# Surrogate-model predictions for known or invented materials (not calculations)

monoclinic SrLi2FeHgO6 (Cc) by ML-r²SCAN => m_e* 3.9 m_e
trigonal Na3Am(PO4)2 (P-3m1) by ML-r²SCAN => m_e* 20.3 m_e
orthorhombic RbMn2VF11 (F222) by ML-r²SCAN+U => m_e* 6.4 m_e
triclinic Ag4BeGa3(SO4)8 (P1) by ML-r²SCAN => m_e* 11.5 m_e
NaPuVF6 (P-31c) by ML-r²SCAN+U => m_e* 29 m_e
triclinic Li13H11BrF3NO2 (P-1) by ML-r²SCAN+rVV10 => m_e* 1.40 m_e
rhombohedral Hf5O(AsO4)6 (R-3) by ML-r²SCAN => m_e* 0.67 m_e
rhombohedral AlScP2 (R3m) by ML-r²SCAN => m_e* 0.41 m_e